Properties predicted by machine learning for materials that may not exist (not simulated directly)

When ordered Ba0.5Ca0.5Al2 in Immm, orthorhombic is calculated with ML-DFT (r2SCAN), the interband ε2 (3 eV) is 14.1.

We ran ML-DFT (r2SCAN) on intermetallic Zr3Cr5 in P4/mmm, tetragonal and found that its lowest plasma frequency is 1.92 eV.

We ran ML-r²SCAN+rVV10 on PtCa4N2Te2 in C2/m, monoclinic and found that its hole density of states mass is 2.99 m_e.

We ran ML-r²SCAN+rVV10 on Sb (0001)/LiTaO3 (11−20) (remark: this method failed a lab check) and found that its contact angle is 82 degrees.

We ran ML-r²SCAN shifted to the HSE06 gap on CdCu2GeS4 in I-42m, tetragonal and found that its refractive index at 589 nm (across c) is 2.97.

When AgRa3Si2O8 in C2/m, monoclinic is calculated with ML-r²SCAN shifted to the HSE06 gap, the onset of direct absorption at 10 per μm is 1.80 eV.

We ran ML-DFT (r2SCAN) on Bi12OsO20 (bismuth osmium oxide) in I23, cubic and found that its net magnetic moment is 0.001 μB/atom.

We ran ML-DFT (r2SCAN) on a (102) slab of BaUO4 (barium uranium oxide) in Pbcm, orthorhombic and found that its tensile surface stress averaged over directions is 0.48 N/m.

We ran ML-DFT (r2SCAN) on CaGeTa2O8 in C2/m, monoclinic and found that its r2SCAN gap without the coupling is 3.96 eV.

We ran ML-r²SCAN+rVV10 with HSE06 band edges on P63mc CdBr2(0001) [4H polytype] on Fm-3m BaO(100) and found that its conduction offset (film less substrate) is -2.41 eV.

When CuBaPS4 in I-4, tetragonal is calculated with ML-r²SCAN+rVV10 and r²SCAN, the largest longitudinal g is 121 mV m/N.

When RbLuSrO3 (rubidium lutetium strontium oxide) in Cmcm, orthorhombic is calculated with ML-r²SCAN+U shifted to the HSE06 gap, the estimated onset above band gap is 0.293 eV.